Approximate values from a learned model for materials that may not exist (not first-principles results).

At the ML-HSE06 hybrid DFT level, CaScBiPtO$_{7}$ (P4$_{2}$nm, No. 102) shows an optical dielectric constant of 5.63. At the ML-r2SCAN+rVV10 level, amorphous HfWTeO$_{x}$ (Hf:W:Te = 58:33:9) (remark: a learned potential made the glass) shows a gravimetric density of 7.35 g cm⁻³. At the ML-r2SCAN+rVV10 level, SiSbS4 (P4/mmm) (remark: without LO-TO splitting) shows an ω$_{max}$(Γ) of 508 cm⁻¹. At the ML-RPBE level, the (111) surface of Hf6NbAl5 (Cmmm) shows an adsorption energy of atomic hydrogen at the GGA-RPBE level of -0.99 eV. At the ML-r2SCAN+rVV10 level, Cs$_{4}$Os$_{2}$OCl$_{10}$ (Pbca, No. 61) shows an effective mass of holes of 11.2 m_0. At the ML-r2SCAN meta-GGA level, BaSc$_{2}$Si$_{3}$O$_{10}$ (P2$_{1}$/m, No. 11) (remark: without LO-TO splitting) shows an ω$_{max}$(Γ) of 1088 cm⁻¹. At the ML-r2SCAN meta-GGA level, amorphous Ta65Ba35 oxide (remark: a learned potential made the glass) shows a static dielectric constant of 15.0. At the ML-r2SCAN meta-GGA level, Mg$_{3}$SiAl$_{8}$ (R3m, No. 160) shows a compression modulus of 73 GPa. At the ML-HSE06 hybrid DFT level, LiSc$_{2}$HgTeI$_{7}$ (P-1, No. 2) shows an estimated energy gap of 2.30 eV. At the ML-r2SCAN+rVV10 level, Ga$_{2}$Cu$_{2}$Ag$_{2}$Se$_{2}$S$_{3}$ (P2$_{1}$/m, No. 11) shows a lattice contribution to the thermal conductivity at 300 K (directional average, single isotope per element, r2SCAN + BTE) of 0.64 W/(m K). At the ML-r2SCAN meta-GGA level, amorphous B–C (97 at.% B and 3 at.% C, density 2.349 g/cm³) (remark: a learned potential made the glass) shows a static dielectric constant of 17.3. According to ML-r2SCAN meta-GGA, Zr$_{2}$Mg$_{4}$H$_{3}$ (P6/mmm, No. 191) has a G-modulus of 39.2 GPa. At the ML-r2SCAN+rVV10 level, Hg4TeSe3 (P-43m) shows a lattice contribution to the thermal conductivity at 300 K (directional average, single isotope per element, r2SCAN + BTE) of 0.40 W/(m K). According to ML-r2SCAN+rVV10, the RuO$_{2}$(101) (rutile structure)–CuZn(110) interface (remark: this method failed a lab check) has an interfacial cleavage energy of 1.94 J/m². At the ML model of the study of adsorption in HSE06 (starting from r2SCAN's structures) level, LiIr$_{4}$Pt$_{4}$(301) (I4/mmm, No. 139) shows a ΔE$_{ads}$(OH) at the HSE06 level of -0.01 eV. At the ML-HSE06 + SOC level, the GaAsSb (Sb content 68.75%)/In$_{0.875}$Ga$_{0.125}$As$_{0.6875}$P$_{0.3125}$ heterojunction on InP(110) (remark: this method failed a lab check) shows a VBO (GaAs$_{0.3125}$Sb$_{0.6875}$ relative to In$_{0.875}$Ga$_{0.125}$As$_{0.6875}$P$_{0.3125}$) of 0.61 eV. According to ML-r2SCAN+rVV10, SrTiO$_{3}$(100) [Pm-3m] with a PaAs$_{2}$(101) [P4/nmm] overlayer (remark: this method failed a lab check) has a work of separation (WoS) of 1.30 J/m². According to ML-r2SCAN+rVV10, the V-terminated V$_{2}$AlC(0001) (211 MAX structure)–Pb(111) interface (remark: this method failed a lab check) has an interfacial cleavage energy of 2.72 J/m². At the ML-HSE06 hybrid DFT level, Co$_{\mathrm{Nb}}$ in copper niobium sulfide (Cu$_{3}$NbS$_{4}$) (P-43m, No. 215) (remark: further charges may be stable) shows a trap level E$_{t}$ − E$_{v}$ (0/1-) of 0.80 eV. According to ML-r2SCAN with HSE06 band edges, a Nb$_{3}$Pt contact to GaN(000-1) (remark: this method failed a lab check) has an electron Schottky barrier of 0.92 eV. At the ML-r2SCAN meta-GGA level, a film of crystalline Cr$_{3}$Pt on a-ZrO$_{2}$, interfacial oxygen 4.5 nm⁻² (remark: a learned potential made the glass; this method failed a lab check) shows an effective gate work function φ$_{m}$,eff of 4.52 eV. At the ML-r2SCAN+rVV10 level, InPS$_{4}$(100) [I-4] with a Na$_{3}$P(10-11) [P6$_{3}$/mmc] overlayer (remark: this method failed a lab check) shows a work of separation (WoS) of 0.85 J/m². According to ML-r2SCAN meta-GGA, Mn$_{5}$SnAl$_{4}$ (P4/mmm, No. 123) has an estimated energy gap of 0.00 eV. According to ML-r2SCAN+rVV10 with HSE06 band edges, a Th$_{3}$Sb$_{4}$(110) [I-43d]/CaAgP(10-10) [P-62m] heterostructure has a VBO (Th$_{3}$Sb$_{4}$ relative to CaAgP) of -0.45 eV.